These calculated values have been blurred a little, so none is exact.

The short answer is that the approximate hybrid DFT (HSE06) metastable transition level below conduction band (+2/+1) for nitrogen-site arsenic adjacent to gallium-site zinc in wurtzite gallium nitride (remark: As_N–Zn_Ga can rearrange into a lower defect) is about 3.40 eV.
For C migration by the vacancy mechanism in TiO2 (I41/amd, anatase, on O's site, paired with a vacancy of O, charge 0), approximate DFT (r2SCAN) gives the migration barrier (along [0 1 0]) as 2.08 eV.
Evaluating the electron barrier for the FeCo2Al–Ge(100) interface (remark: this method failed its lab check) with approximate r2SCAN with HSE06 band edges gives about 0.5 eV.
Approximate HSE06+SOC predicts the electron barrier from the first layer into the second for the InxAl1−xSb (x = 0.5625)/InxGa1−xSb (x = 0.1875) interface, pseudomorphic on InAs0.5625Sb0.4375(110) to be -0.6 eV.
In approximate DFT (r2SCAN), the segregation energy (from the interior of GaAs) associated with Se in place of As at the interface of Al0.5Ga0.5As on GaAs(001) (1.56×10¹⁴ per cm²) is -0.11 eV.
Our approximate hybrid DFT (HSE06) estimate of the partition energy (inside Si0.5Ge0.5 less inside Si) for Ga in place of Ge or Si at the interface of Si0.5Ge0.5 on Si(110) (1.19×10¹⁴ per cm²) (remark: the alloy is an ordered stand-in) is -0.33 eV.
The binding energy (positive if they attract) (v_Mg(-1) + H_i(+1) → v_Mg–H_i(0)) obtained with approximate hybrid DFT (HSE06) for a vacancy of Mg next to interstitial H in MgO (Fm-3m) is about 2.79 eV.
At the approximate hybrid DFT (HSE06) level, the binding energy (positive if they attract) (N_O(+4) + Si_Al(+1) → N_O–Si_Al(+5)) for oxygen-site nitrogen adjacent to aluminum-site silicon in rhombohedral lanthanum aluminate (remark: N_O–Si_Al(+5) may not be converged) is -0.7 eV.
The table lists the approximate r2SCAN (VASP, relaxed, k points: 4) segregation energy from the bulk for interstitial Se in the amorphous film of an a-Ti0.50Si0.50/Si contact (site 2, 2 Ti and 6 Si neighbors, sample 1) as -2.2 eV.
Our approximate r2SCAN+rVV10 with HSE06 band edges estimate of the valence offset (film less substrate) for P-4m2 CdZnTe2(001) [zincblende (100)] on I4/mmm Ba2SnO4(001) is about 1.85 eV.
In this work, the segregation energy per defect for a Σ17(223) grain boundary in Cu with Si in hole 1 and Si in hole 2 and its roomy atom taken out at the approximate r2SCAN (Ansatz, relaxing) level is -0.79 eV.
With the approximate DFT (r2SCAN) functional, the migration barrier (within the (0 0 1) plane) for nickel interstitial migration in hexagonal boron nitride (P63/mmc, No. 194, q = 0) works out to 0.08 eV.
In approximate hybrid DFT (HSE06), the energy relative to the main interface site (in place of In, in the interior of In0.5Ga0.5As) associated with germanium incorporated on aluminum, gallium or indium sites at the interface between In0.5Al0.5As and the In0.5Ga0.5As(001) substrate (at a coverage of 1.44 × 10¹⁴ atoms cm⁻²) is 0.0 eV.
Note on the rocksaline MgMoN2(0001)/rhombohedral NiTiO3(0001) heterointerface: conduction offset (film less substrate) with approximate r2SCAN+rVV10 with HSE06 band edges is about 1.21 eV.
With exchange and correlation described by approximate r2SCAN+rVV10 with HSE06 band edges, the electron barrier from the lower sheet into the upper for the 2D heterostructure CaFI/HfS2 is about 2.80 eV.
Approximate hybrid DFT (HSE06) puts the binding energy (positive if they attract) (between neutral defects) for a substitutional platinum atom adjacent to a substitutional tellurium atom in diamond cubic silicon (Fd-3m, No. 227) at about 1.0 eV.
